Values estimated by a neural network for known or invented materials (not first-principles results)

ML-r2SCAN with HSE06 band edges gives ZrCr2 on top of Cd2SeTe(110) (remark: this method failed a lab check) a Schottky barrier Φ_n of -0.27 eV.
ML-r2SCAN with HSE06 band edges gives MoNi3 on top of O-terminated diamond(110) (remark: this method failed a lab check) a Schottky barrier Φ_n of 3.60 eV.
ML-r2SCAN with HSE06 band edges predicts that Hf2Ga on top of AlGaN2(0001) (remark: this method failed a lab check) has a Schottky barrier Φ_n of 0.72 eV.
ML-r2SCAN with HSE06 band edges predicts that NbIr on top of InAlAs2(110) (remark: this method failed a lab check) has a Schottky barrier Φ_n of 0.44 eV.
ML-r2SCAN with HSE06 band edges predicts that Y2C on diamond(001) (remark: this method failed a lab check) has a Schottky barrier Φ_n of 4.22 eV.
ML-r2SCAN with HSE06 band edges predicts that Ta2AlC on top of CdZnTe2(110) (remark: this method failed a lab check) has a Schottky barrier Φ_n of 0.27 eV.
ML-r2SCAN with HSE06 band edges predicts that Nb3Ir on top of GaN(0001) (remark: this method failed a lab check) has a Schottky barrier Φ_n of 0.65 eV.
ML-r2SCAN with HSE06 band edges gives Ni2In3 on top of Ge(110) (remark: this method failed a lab check) a Schottky barrier Φ_n of 0.61 eV.
ML-r2SCAN with HSE06 band edges gives Zr3Ga2 on top of diamond(001) (remark: this method failed a lab check) a Schottky barrier Φ_n of 3.94 eV.
ML-r2SCAN with HSE06 band edges predicts that LaSn3 on top of AlN(0001) (remark: this method failed a lab check) has a Schottky barrier Φ_n of 2.33 eV.
ML-r2SCAN with HSE06 band edges predicts that Hf3Si2 on top of 6H-SiC(000-1) (remark: this method failed a lab check) has a Schottky barrier Φ_n of 0.85 eV.
ML-r2SCAN with HSE06 band edges predicts that HfGa3 on β-Ga2O3(001) (remark: this method failed a lab check) has a Schottky barrier Φ_n of 0.08 eV.
ML-r2SCAN with HSE06 band edges predicts that Zr3Ga2 on top of O-terminated diamond(111) (remark: this method failed a lab check) has a Schottky barrier Φ_n of 3.65 eV.
ML-r2SCAN with HSE06 band edges predicts that BePd on top of Si(001), with interfacial Al (remark: this method failed a lab check) has a Schottky barrier Φ_n of 0.57 eV.
ML-r2SCAN with HSE06 band edges predicts that RhTe on top of 3C-SiC(110) (remark: this method failed a lab check) has a Schottky barrier Φ_n of 0.59 eV.
ML-r2SCAN with HSE06 band edges predicts that YGe on 4H-SiC(0001) (remark: this method failed a lab check) has a Schottky barrier Φ_n of 1.15 eV.
ML-r2SCAN with HSE06 band edges predicts that MgIr2 on Si(110), with segregated S (remark: this method failed a lab check) has a Schottky barrier Φ_n of 0.49 eV.
ML-r2SCAN with HSE06 band edges predicts that Hf5Si3 on top of AlN(10-10) (remark: this method failed a lab check) has a Schottky barrier Φ_n of 2.38 eV.
ML-r2SCAN with HSE06 band edges gives CrB on top of diamond(001) (remark: this method failed a lab check) a Schottky barrier Φ_n of 4.27 eV.
ML-r2SCAN with HSE06 band edges gives Cr3Ge on SiGe(001) (remark: this method failed a lab check) a Schottky barrier Φ_n of 0.69 eV.
ML-r2SCAN with HSE06 band edges gives Hf5Si3 on top of 4H-SiC(0001) (remark: this method failed a lab check) a Schottky barrier Φ_n of 0.95 eV.
ML-r2SCAN with HSE06 band edges gives AuAl2 on top of SiGe(001) (remark: this method failed a lab check) a Schottky barrier Φ_n of 0.82 eV.
ML-r2SCAN with HSE06 band edges gives YB2 on Cd2SeTe(001) (remark: this method failed a lab check) a Schottky barrier Φ_n of -0.10 eV.
ML-r2SCAN with HSE06 band edges predicts that ScIr2 on top of Si(110), with interfacial Al (remark: this method failed a lab check) has a Schottky barrier Φ_n of 0.58 eV.
ML-r2SCAN with HSE06 band edges predicts that HfSi on top of AlGaN2(10-10) (remark: this method failed a lab check) has a Schottky barrier Φ_n of 1.53 eV.
ML-r2SCAN with HSE06 band edges predicts that ScIr on top of GaAs(001) (remark: this method failed a lab check) has a Schottky barrier Φ_n of 0.42 eV.
ML-r2SCAN with HSE06 band edges gives AuCu3 on top of F-terminated diamond(001) (remark: this method failed a lab check) a Schottky barrier Φ_n of 1.47 eV.
ML-r2SCAN with HSE06 band edges predicts that Zr5Si3 on diamond(001) (remark: this method failed a lab check) has a Schottky barrier Φ_n of 3.98 eV.
ML-r2SCAN with HSE06 band edges predicts that VIr on top of ZnO(000-1) (remark: this method failed a lab check) has a Schottky barrier Φ_n of 0.03 eV.
ML-r2SCAN with HSE06 band edges gives ScNi on CdTe(001) (remark: this method failed a lab check) a Schottky barrier Φ_n of 0.18 eV.
ML-r2SCAN with HSE06 band edges predicts that PdGe on top of AlP(110) (remark: this method failed a lab check) has a Schottky barrier Φ_n of 0.88 eV.
ML-r2SCAN with HSE06 band edges predicts that RhO2 on top of AlGaN2(0001) (remark: this method failed a lab check) has a Schottky barrier Φ_n of 1.84 eV.